Estimates from a network trained on simulations for known or invented materials:

Formula  Space group  Theory  CBM effective mass [m₀]
monoclinic Ba7ZnSn12O32  #8  ML-r²SCAN  0.4
monoclinic Rb2NaCrBr6  #5  ML-r2SCAN+U+rVV10  4
monoclinic MgNbInCuO6  #15  ML-r2SCAN+U  9
triclinic CuSi2O5  #2  ML-r²SCAN  25